Estimated by a model fitted to DFT

Mo2N(101)/ZrH2(101) junction | ML-r²SCAN+rVV10 | work of separation 3.1 J/m²
CuAu(101) bonded to ZrSi(210) | ML-r²SCAN+rVV10 (remark: this method has passed no lab check, and failed one on pairs that react) | work of separation 2.8 J/m²
Ge(111)/tetragonal PbTiO3(100) junction | ML-r²SCAN+rVV10 | work of separation 0.9 J/m²
Ir(100)/Hf5Si3(0001) junction | ML-r²SCAN+rVV10 | work of separation 5.4 J/m²
CuAl2(110)/Fe2O3(0001) junction | ML-r²SCAN+rVV10 (remark: this method failed a lab check: work of separation) | work of separation 3 J/m²
AgAlO2(10-10)/CaNb2O4(100) junction | ML-r²SCAN+rVV10 | work of separation 1.6 J/m²
Co2FeAl(111)/KDyS2(0001) junction | ML-r²SCAN+rVV10 (remark: this method failed a lab check: work of separation) | work of separation 0.7 J/m²
Ba2PCl(0001)/PtS2(0001) junction | ML-r²SCAN+rVV10 | work of separation 0.3 J/m²